| crystal | symmetry | functional | result |
|---|---|---|---|
| MoCoF₆ | P1̄ | ML-HSE | ε∞ 2.62 |
| La₂BiO₅ | C2 | ML-r²SCAN | conduction-band effective mass 1.46 m0 |
| Sb5O7Cl | P21/c | ML-r2SCAN+rVV10 | predicted Eg 3.15 eV |
| Li3GdBr6 | C2 | ML-r2SCAN+rVV10 | formation energy -1.90 eV/atom |